# Approximate values from a learned model for possibly hypothetical materials

Calculations on orthorhombic MnTeO3 [Pnma] with ML-r²SCAN+U yield a hole mass of 3.24 m_e.